Output of a DFT surrogate for known or invented materials (not simulated directly):

crystal  symmetry  theory  remark  result
BiCs2TlS3  P2_13, No. 198  ML-r2SCAN+rVV10  -  G 5.7 GPa
ScAlN2 (110) [wurtzite (10-10)] with a hexagonal GaN (11-20) overlayer  -  ML-r2SCAN+rVV10  this method failed a lab check  work of separation 2.55 J m⁻²
(10-1)-oriented Cr3Rb2Te6 surface  C2/m, No. 12  ML-r2SCAN  -  work function 4.31 eV
Bi2DyO4I  P4/mmm, No. 123  ML-PBE0  -  εs 24.6
a-Se-Ge-Al (22 at.% Ge and 16 at.% Al, balance Se)  -  ML-r2SCAN with HSE06's shift  a learned potential made the glass; this method failed a lab check  estimated Tauc gap 1.74 eV
Zn2CdMgSe4  Cc, No. 9  ML-HSE06 with spin-orbit coupling  -  estimated E_gap 2.34 eV
BaSnO3 (110) with a Dy2O3 (110) overlayer  -  ML-r2SCAN+rVV10  this method failed a lab check  work of separation 1.56 J m⁻²
Sr-terminated orthorhombic perovskite-type SrHfO3 (101) covered by Mo (110)  -  ML-r2SCAN+rVV10 with HSE06 band edges  -  n-SBH 1.79 eV